Surrogate-model predictions

With ML-predicted HSE06, we obtain for the Fe-on-La substitution and one Fe atom in place of a host La atom on neighbouring sites in hexagonal La2O3 a binding energy in the neutral charge state of 0.29 eV. Calculations on carbon on the zirconium site paired with lanthanum replacing a zirconium atom in Hf0.5Zr0.5O2 in hafnia's polar orthorhombic form, with Hf and Zr in alternate (001) planes with surrogate HSE06 yield a E_B (neutral) of 1.26 eV. Calculations on one Te atom in place of a host O atom directly beside Cu at an interstitial site in alpha-quartz SiO2 (space group P3221) with ML-estimated HSE06 yield a binding energy of the complex formed via Te_O(0) + Cu_i(+1) → Te_O–Cu_i(+1) of 0.77 eV. Calculations on the nearest-neighbour configuration of a single I atom replacing O and a single Cl atom replacing O in anatase TiO2 with ML-predicted HSE06 yield a Fermi-level-dependent binding energy at the conduction band's bottom of -0.02 eV. Calculations on the P-on-Al substitution and one C atom in place of a host Al atom on neighbouring sites in α-Al2O3 with estimated HSE06 yield a binding energy (positive if they attract) (between neutral defects) of 2.81 eV. With ML-estimated HSE06, we obtain for Ge on Si's site next to interstitial Ni in β-SiC an association energy for Ge_Si(0) + Ni_i(0) → Ge_Si–Ni_i(0) of 0.03 eV. Calculations on a nearest-neighbor pair of La on the B site and C replacing a N atom in BN (space group F-43m) with estimated HSE06 yield a defect-pair binding energy for C_N(+1) + La_B(+2) → C_N–La_B(+3) of 1.88 eV. Calculations on a Cu interstitial beside As in place of one N atom in wurtzite GaN (space group P63mc) with surrogate HSE06 yield a binding energy associated with As_N(0) + Cu_i(-1) → As_N–Cu_i(-1) of 0.54 eV.